Estimated by a model fitted to DFT

TbAsO$_4$(110) on top of CsN$_3$(101) by surrogate r²SCAN+rVV10 => work of separation 0.76 J/m²
TbTe(100) on top of AgInSe$_2$(110) by surrogate r²SCAN+rVV10 (remark: this method failed a lab check: work of separation) => work of separation 0.8 J/m²
Pnma LaYO3(100) on F-43m LiAlGe(110) by surrogate r²SCAN+rVV10 => work of separation 1.72 J/m²
ZrSi$_2$(010) on top of VTc(111) by surrogate r²SCAN+rVV10 => work of separation 5.37 J/m²
TiIr$_3$(111) on top of hexagonal Co(0001) by surrogate r²SCAN+rVV10 => work of separation 4.62 J/m²
P63/mmc Os(10-10) on P-3m1 Sb2Te(0001) by surrogate r²SCAN+rVV10 => work of separation 2.16 J/m²
P-4m2 Si3Ge(112) [diamond structure (110)] on R3c BiAlO3(11-20) by surrogate r²SCAN+rVV10 => work of separation 2.59 J/m²
La(001) on TaN(001) (rock salt structure) by surrogate r²SCAN+rVV10 (remark: this method has passed no lab check, and failed one on pairs that react) => work of separation 1.99 J/m²
Fm-3m BaS(100) on Pm-3m CsHgF3(100) by surrogate r²SCAN+rVV10 => work of separation 1.81 J/m²
Pm-3m LaMg(110) on C2/m Al2O3(100) by surrogate r²SCAN+rVV10 (remark: this method failed a lab check: work of separation) => work of separation 0.8 J/m²
PtGe(001) on top of BiOBr(001) by surrogate r²SCAN+rVV10 (remark: this method failed a lab check: work of separation) => work of separation 0.32 J/m²
ThRh$_3$(110) on top of BaAg$_2$(011) by surrogate r²SCAN+rVV10 => work of separation 2.41 J/m²